Estimated by a model fitted to DFT

| crystal | functional | remark | result |
|---|---|---|---|
| Pm-3m CoAl(110) on R-3c AlF3(10-14) | ML-estimated r²SCAN+rVV10 | this method failed a lab check: work of separation | separation work 0.6 J/m² |
| film of hexagonal SrIn2P2(0001) on trigonal MgO2H2(0001) | ML-estimated r²SCAN+rVV10 | - | separation work 0.27 J/m² |
| Rh(111) on Ta2C(0001) (anti-CdI2 structure) | ML-estimated r²SCAN+rVV10 | this method has passed no lab check, and failed one on pairs that react | ideal work of separation (W_sep) 6.36 J/m² |
| film of monoclinic Gd3BiO3(001) on rhombohedral RbLaSe2(0001) | ML-estimated r²SCAN+rVV10 | - | separation work 0.52 J/m² |
| film of tetragonal MgSiAs2(100) on rhombohedral Ba3Nb2O8(0001) | ML-estimated r²SCAN+rVV10 | - | separation work 1.18 J/m² |
| film of tetragonal Cu2ZnSnSe4(100) on tetragonal PbClF(001) | ML-estimated r²SCAN+rVV10 | - | separation work 0.29 J/m² |
| Fm-3m NdTe(100) on I4/mcm Mo5Si3(100) | ML-estimated r²SCAN+rVV10 | - | separation work 2.15 J/m² |
| film of cubic Co2MnSi(110) on L12 NbIr3(100) | ML-estimated r²SCAN+rVV10 | - | separation work 5.19 J/m² |
| film of tetragonal BiOI(001) on tetragonal Sr3Ti2O7(001) | ML-estimated r²SCAN+rVV10 | - | separation work 0.31 J/m² |
| film of fcc Au(100) on tetragonal Ba2ZrO4(110) | ML-estimated r²SCAN+rVV10 | this method failed a lab check: work of separation | separation work 0.94 J/m² |
| film of 1T-PtTe2(0001) on hexagonal PbI2(0001) [4H polytype] | ML-estimated r²SCAN+rVV10 | this method failed a lab check: work of separation | separation work 0.2 J/m² |
| film of Mn5Si3-type Y5Si3(10-10) on tetragonal Ti4O5(100) | ML-estimated r²SCAN+rVV10 | - | separation work 2.38 J/m² |
| film of tetragonal PtS(100) on orthorhombic CaSO4(100) | ML-estimated r²SCAN+rVV10 | - | separation work 0.38 J/m² |
| CuZn(110)/CrB-structured YSi(010) stack | ML-estimated r²SCAN+rVV10 | this method has passed no lab check, and failed one on pairs that react | ideal work of separation (W_sep) 2.18 J/m² |
| film of fluorite ThO2(111) on tetragonal Ag2BaGeS4(100) | ML-estimated r²SCAN+rVV10 | - | separation work 0.56 J/m² |
| film of tetragonal W2B(001) on cubic Pd3Sn(110) | ML-estimated r²SCAN+rVV10 | - | separation work 4.39 J/m² |